Machine-learning estimates, not calculations

Crystal & Method & Remark & Work of interfacial separation [J/m²] \\
\hline
film of tetragonal InGaAs₂(001) [zincblende (100)] on tetragonal copper zinc germanium selenide (001) & ML-r2SCAN+rVV10 & - & 1 \\
Fd-3m ZrMo2(110) on P63/mmc Nb2AlC(0001) & ML-r2SCAN+rVV10 & - & 4.5 \\
film of monoclinic Co₂Al₉(001) on cubic TiIr₃(100) & ML-r2SCAN+rVV10 & - & 7 \\
film of hexagonal ruthenium(101̄0) on face-centered cubic rhodium(100) & ML-r2SCAN+rVV10 & - & 5.6 \\
film of orthorhombic vanadium monoboride (010) on monoclinic barium bismuthate (111) & ML-r2SCAN+rVV10 & this method failed a lab check: work of separation & 3.9 \\
film of hexagonal Pm(0001) on tetragonal molybdenum dioxide (100) & ML-r2SCAN+rVV10 & - & 3.3 \\
film of ζ-Fe2N-type ditungsten carbide (010) on hexagonal tantalum diboride (0001) & ML-r2SCAN+rVV10 & - & 5.6 \\
film of rhombohedral nickel subsulfide (213̄1) on α-Ga(100) & ML-r2SCAN+rVV10 & - & 0.9 \\
film of cubic MgAg(100) on cubic magnesium silicide (110) & ML-r2SCAN+rVV10 & this method failed a lab check: work of separation & 1.6 \\
film of β-Co(111) on MoSi2-type OsAl₂(001) & ML-r2SCAN+rVV10 & this method failed a lab check: work of separation & 3.5 \\
film of cubic rubidium hexachlorostannate (100) on tetragonal Sr₄As₂O(001) & ML-r2SCAN+rVV10 & - & 0.3 \\
film of cubic zirconium nitride (100) on 3C-Ag(100) & ML-r2SCAN+rVV10 & - & 1.7 \\